{"formula": "Ti4IrC2S", "sg": "P-6m2", "xc": "ML-DFT (r2SCAN)", "states at Fermi level with spin-orbit coupling [per eV per atom]": 0.41}
{"formula": "La2Ir3PtAl4", "sg": "P-4m2", "xc": "ML-DFT (r2SCAN)", "interband ε2 (1.5 eV)": 21}